Estimates, from a fitted model

Columns: ML-estimated high-frequency dielectric constant; ML-estimated tensile modulus [gigapascals]
KGeI5, 4.8 13
Yb2FeO4, 4.3 140
lutetium(III) telluride (R-3m), 9 57
Bi0.75Y0.25VO4, 5.2 90
praseodymium orthotantalate, 4.6 180
Be2FeP2, 14 200
Si(Al3O5)4, 2.7 260
PrSI (R-3m), 5.2 40
Al0.64In0.13Ga0.23N0.25As0.75, 9 110
GaO4Cl, 2.7 43
InCl3 (P63/m), 3.1 19
Zn0.95Mg0.05Se, 5.9 72
CeSmCu2As2O10, 3.5 120
Ca0.8Ba0.2Se, 5.0 75
SrTc2Ti4Cu3O19, 5.1 110
Ga2CoSe4, 7.1 62
RbCrMo2O8, 3.5 50
Ag2CaF4 (Pbam), 2.6 50
Ga3Co7BrO13, 4.5 150
InF, 6.3 32
CoI3, 6.2 21
TlBaCl3, 3.4 26
Zr3P3Br3N8, 5.0 110
Mn0.068Al0.28In0.04Ga0.612N, 4.9 250